Values estimated by a neural network (not first-principles results):

C10H14N2O4Se (P21) / ML-r2SCAN and r2SCAN+rVV10 / electronic polarisability: 25.8 Å³ per formula unit
cobalt magnesium silicide (Co3MgSi4) (R3) / ML-r²SCAN / interband ε2 (1 eV): 16.0